These calculated values have been blurred a little, so none is exact.

In this work, the hole barrier from the lower sheet into the upper for monolayer MoTeS stacked on monolayer MoSSe (remark: this method failed a lab check: barrier for holes) at the approximate r2SCAN+rVV10 with HSE06 band edges level is 0.99 eV.
[approximate r2SCAN+rVV10 with HSE06 band edges] The hole barrier from the lower sheet into the upper for monolayer MoSTe stacked on monolayer WSeS (remark: this method failed a lab check: barrier for holes) is -1.46 eV.
Turning to monolayer HfSeS stacked on monolayer ZrSeS (remark: this method failed a lab check: barrier for holes), the approximate r2SCAN+rVV10 with HSE06 band edges hole barrier from the lower sheet into the upper amounts to about 0.1 eV.
Approximate r2SCAN+rVV10 with HSE06 band edges predicts the hole barrier from the lower sheet into the upper for MgBr2 on MoS2 (remark: this method failed a lab check: barrier for holes) to be 2.07 eV.
We consider monolayer WTeSe stacked on monolayer WSi2N4 (remark: this method failed a lab check: barrier for holes), for which the approximate r2SCAN+rVV10 with HSE06 band edges hole barrier from the lower sheet into the upper is about -0.5 eV.
In the case of WSeTe on MoSSe (remark: this method failed a lab check: barrier for holes), the hole barrier from the lower sheet into the upper from approximate r2SCAN+rVV10 with HSE06 band edges is about -0.3 eV.
The hole barrier from the lower sheet into the upper that approximate r2SCAN+rVV10 with HSE06 band edges assigns to monolayer GeSe stacked on monolayer Sb2Te2Se (remark: this method failed a lab check: barrier for holes) is -0.16 eV.
When monolayer SbI3 stacked on monolayer Bi2Te2S (remark: this method failed a lab check: barrier for holes) is treated with approximate r2SCAN+rVV10 with HSE06 band edges, the hole barrier from the lower sheet into the upper is about 0.79 eV.
We consider BiOCl on LaOCl (remark: this method failed a lab check: barrier for holes), for which the approximate r2SCAN+rVV10 with HSE06 band edges hole barrier from the lower sheet into the upper is about 0.36 eV.
